ML-r2SCAN gives Na2CdH4 [C222] an electron density-of-states effective mass of 0.80 m_0.